Machine-learning estimates, not calculations

At the ML-HSE06 level, a single Y atom replacing Hf immediately neighbouring one W atom in place of a host Hf atom in polar orthorhombic HfO2 (remark: shallow levels aren't counted) shows a thermodynamic charge transition level (+1/0) from the valence band of 3.18 eV. According to ML-predicted HSE06, a vacancy on the Si sublattice and Si on the C sublattice on neighbouring sites in 4H-SiC (remark: shallow levels aren't counted) has a ε(+1/0) above the valence band maximum of 0.86 eV.